Machine-learning estimates, not calculations

## silicon carbide (P6$_{3}$mc), Ca diffusing interstitially, 4H, q=+2
estimated r2SCAN results
migration barrier: 2.22 eV

## hafnon (hafnium silicate), In-Ta pair (InHf–TaSi)
ML-predicted HSE06 results
pair binding energy (($\mathrm{In_{Hf}}$–$\mathrm{Ta_{Si}}$)$^{0}$ from $\mathrm{In_{Hf}}^{-}$ + $\mathrm{Ta_{Si}}^{+}$, energy cost of separating the pair): 0.52 eV

## wurtzite gallium nitride, C-Y pair (CGa–YGa)
ML-predicted HSE06 results
pair binding energy (($\mathrm{C_{Ga}}$–$\mathrm{Y_{Ga}}$)$^{+}$ from $\mathrm{C_{Ga}}^{+}$ + $\mathrm{Y_{Ga}}^{0}$, energy cost of separating the pair): 0.6 eV

## IGZO (P2/m), Cd-Na pair (CdIn–NaGa), ordered alloy structure
surrogate HSE06 results
remark: shallow levels aren't counted
(0/-) level relative to the valence band maximum: 0.76 eV

## c-silicon, Ag-F pair ($\mathrm{Ag_{Si}}$–$\mathrm{F_{i}}$)
ML-HSE06 results
pair binding energy (n-type limit, E$_{F}$ = E$_{c}$, energy cost of separating the pair): 0.71 eV

## 2H-MoS2 (P63/mmc), O on S's site next to interstitial vanadium (V, which isn't a vacancy)
ML-HSE06 results
pair binding energy (E$_{F}$ = E$_{v}$ + E$_{g}$/2, energy cost of separating the pair): 0.16 eV

## cubic boron arsenide, As-O pair ($\mathrm{As_{i}}$–$\mathrm{O_{i}}$)
estimated HSE06 results
remark: shallow levels aren't counted
(0/-) level relative to the valence band maximum: 1.18 eV

## disilicon dinitride oxide (Cmc2$_{1}$), Cu diffusing interstitially, orthorhombic, q=-1
ML-estimated HSE06 results
migration barrier: 0.41 eV